Estimates, from a fitted model

# ML-estimated enthalpy of formation [eV/atom]; ML-estimated thermal conductivity [W/(m K)]
YAlS3 (yttrium aluminum sulfide) -1.87 1.64
Ge3Bi2Se6 -0.37 0.75
La3Sb (lanthanum antimonide) -0.77 6.6
LaPS -1.83 2.20
hexagonal intermetallic LaNi4.5Fe0.5 (#191) -0.25 23.3
PrTe4Pd3 -0.79 8.4
CsI3Ir (Pm-3m) -0.76 0.61
monoclinic CrLa2S6 (chromium lanthanum sulfide) (#15) -1.65 1.50
intermetallic GdIr -0.70 19.5
gallane 0.17 6.0
SrHg2Br6 (strontium mercury bromide) -1.19 0.414
CeGdO3 (cerium gadolinium oxide) -3.81 2.61
monoclinic Rb2Co2PdBr8 (rubidium cobalt palladium bromide) (#12) -1.08 0.62
Pr2OB3 (Immm) -1.35 19.6
orthorhombic cobalt oxyfluoride (#31) -1.59 9.4
orthorhombic SrSb2S6 (#21) -0.65 1.43
Ge0.94S0.06 -0.03 6.7
Ca2Te3Pd3O11 -1.53 2.69
Li0.66Mg0.08Co0.92O2 (R-3m) -1.60 5.6
tetragonal HN3 (#140) 0.42 3.20
Br6K2Pb -1.28 0.478
Eu3Ga2B6S15 -1.13 1.88
K2MoH2O5 -1.83 1.51
Rb5Br9 -1.49 0.70
Y4VSbSe10 -1.49 0.69
CsAg9Te5 (cesium silver telluride) -0.25 0.187
N3O 0.37 2.79
intermetallic TmIn2 -0.51 19.7
B4GeO8 -2.49 7.9
LaRhS3 (lanthanum rhodium sulfide) -1.49 2.40
Ca9GdMn6IO22 -2.72 2.05
Ta3KO8 (tantalum potassium oxide) -3.00 2.76